Neural-network predictions for real and hypothetical materials

formula, symmetry, functional, cohesive energy [eV per atom]
K2Sr2Ge2O7, "P-31m, No. 162", ML-r²SCAN, 4.86